Machine-learning estimates, not calculations

With estimated r2SCAN, we obtain for substitutional Ta on the Si sublattice diffusing with a Si vacancy in TiSi2 (C54) a migration barrier of 1.9 eV.

With ML-r2SCAN, we obtain for interstitial Fe in charge state +2 in tetragonal ZrO2 a long-range migration barrier of 2.19 eV.

With ML-r2SCAN, we obtain for H atom at an interstitial site [+1] in In2O3 (bixbyite) an energy barrier for diffusion (excluding formation) of 0.97 eV.

Calculations on Al migration by the interstitial mechanism in Cu2O (Pn-3m) (cuprite, charge +3) with surrogate HSE06 yield a migration barrier of 0.77 eV.

Calculations on diffusing Co interstitials [0] in 4H-SiC with estimated HSE06 yield a migration barrier of 1.47 eV.

Calculations on interstitial zirconium diffusion in Si (Fd-3m) (diamond-cubic, charge +2) with ML-HSE06 yield a migration barrier of 1.92 eV.

With ML-estimated r2SCAN, we obtain for Be(Ni) diffusing via V(Ni) in fcc Ni a long-range migration barrier of 1.02 eV.

With surrogate r2SCAN, we obtain for W_Ga bound to a nearest-neighbour Ga vacancy, q = -2 in GaAs (F-43m) (zinc-blende) a migration barrier of 2.19 eV.

With ML-predicted HSE06, we obtain for Se_O with a neighbouring V_O with charge 0 in Ga2O3 (β-phase) a migration barrier of 3.68 eV.

With ML-r2SCAN, we obtain for Mn_int^+3 in LiTaO3 (R3c) (rhombohedral) a rate-limiting migration barrier of 1.56 eV.

With surrogate r2SCAN, we obtain for interstitially diffusing Ta carrying total charge +5 in Sc2O3 (Ia-3) (bixbyite) a hopping barrier for long-range diffusion of 2.32 eV.

With ML-HSE06, we obtain for diffusing Ta interstitials, q = 0 in bulk 2H-WSe2 a rate-limiting migration barrier of 1.81 eV.

Calculations on Nb-site O with an adjacent Nb vacancy in bcc Nb with ML-estimated r2SCAN yield a migration barrier of 1.01 eV.

With surrogate HSE06, we obtain for the +2 state of Sn interstitial in GaSb (F-43m) (zinc-blende) a migration barrier of 1.33 eV.

Calculations on diffusion of interstitial vanadium in garnet Al5Y3O12 (Ia-3d) (q = +1) with estimated HSE06 yield a migration barrier of 1.02 eV.

Calculations on the interstitial He atom in the 0 charge state in CdTe (zinc-blende) with ML-predicted r2SCAN yield a diffusion barrier of 0.56 eV.